ML-r2SCAN predicts that the (021) facet of barium metagermanate (BaGeO3) (Pbca) has an E_vac − E_VBM of 5.64 eV. ML-r2SCAN gives the (111) facet of trimagnesium dinitride (Mg3N2) (Ia-3) an E_vac − E_VBM of 3.52 eV. ML-r²SCAN+rVV10 gives the (131) Cd3N6Te2 surface (C2/m) an E_vac − E_VBM of 5.00 eV. ML-r²SCAN+rVV10 predicts that the (0001) facet of nickel diphosphate (Ni2P2O7) (P-31m) has an E_vac − E_VBM of 6.86 eV. ML-r²SCAN+U+rVV10 predicts that the (11-1) facet of bismuth tetroxide (BiO2) (P21/c) has an E_vac − E_VBM of 6.34 eV. ML-r2SCAN gives the (001) GeTa2O7 surface (Cm) an E_vac − E_VBM of 7.92 eV. ML-r²SCAN+rVV10 gives the (101) Li3SiS4 surface (P-1) an E_vac − E_VBM of 5.45 eV. ML-r2SCAN predicts that the (01-12) facet of barium cadmium niobate (Ba3CdNb2O9) (P-3m1) has an E_vac − E_VBM of 5.69 eV.